Estimated by a model fitted to DFT

## Cu (space group Fm-3m, No. 225), Va<sub>Cu</sub>-mediated As<sub>Cu</sub> diffusion, fcc
ML-DFT-r2SCAN results
migration barrier: 0.82 eV

## HfO2 (space group Pca21), N migration by the vacancy mechanism, polar orthorhombic, on O's site, paired with a vacancy of O, charge +1
ML-estimated DFT-r2SCAN results
migration barrier: 1.23 eV

## HfSiO<sub>4</sub> (space group I4<sub>1</sub>/amd, No. 141), Ni interstitial migration, zircon-type, q = +1
ML-DFT-r2SCAN results
migration barrier: 0.48 eV

## SiC (space group P6<sub>3</sub>mc, No. 186), Va<sub>C</sub>-mediated Fe<sub>C</sub> diffusion, 4H, q = +1
estimated DFT-r2SCAN results
migration barrier: 4.87 eV